{"formula": "In₂ScYO₆ (123̄2)", "sg": "R3", "case": "from the bulk band edges", "xc": "ML-r2SCAN meta-GGA", "ionisation energy [eV]": 6.39}
{"formula": "TiMg₃O₄ (211)", "sg": "I4/mmm", "case": "from the bulk band edges", "xc": "ML-r2SCAN meta-GGA", "ionisation energy [eV]": 2.71}
{"formula": "C₈H₁₀O₈ (100)", "sg": "P2₁/c", "case": "from the bulk band edges", "xc": "ML-HSE06 hybrid DFT", "ionisation energy [eV]": 7.10}
{"formula": "tungsten trioxide (001)", "sg": "Cmcm", "case": "from the bulk band edges", "xc": "ML-HSE06 hybrid DFT", "ionisation energy [eV]": 8.97}
{"formula": "GeSiSe4", "sg": "I-4", "case": "(001) surface, from the bulk band edges", "xc": "ML-HSE06 hybrid DFT", "ionisation energy [eV]": 6.64}
{"formula": "C13H14Sn2N2Zn", "sg": "P21/m", "case": "(001) surface, from the bulk band edges", "xc": "ML-HSE06 hybrid DFT", "ionisation energy [eV]": 5.45}
{"formula": "Ga₂SiTe₅ (100)", "sg": "Cmc2₁", "case": "from the bulk band edges", "xc": "ML-r2SCAN+rVV10", "ionisation energy [eV]": 5.06}
{"formula": "spinel zirconium(IV) nitride (211)", "case": "from the bulk band edges", "xc": "ML-HSE06 hybrid DFT", "ionisation energy [eV]": 4.40}
{"formula": "GaScB₂O₆ (011̄2)", "sg": "R3̄", "case": "from the bulk band edges", "xc": "ML-r2SCAN meta-GGA", "ionisation energy [eV]": 8.66}
{"formula": "Ba₂VO₉P₂ (133̄)", "sg": "Cc", "case": "from the bulk band edges", "xc": "ML-r2SCAN+U", "ionisation energy [eV]": 5.85}
{"formula": "U₂BiCs₃S₉ (0001)", "sg": "P3̄m1", "case": "from the bulk band edges", "xc": "ML-HSE06 hybrid DFT", "ionisation energy [eV]": 4.89}
{"formula": "Ti₆RaO₁₃ (111)", "sg": "P1̄", "case": "from the bulk band edges", "xc": "ML-HSE06 hybrid DFT", "ionisation energy [eV]": 7.88}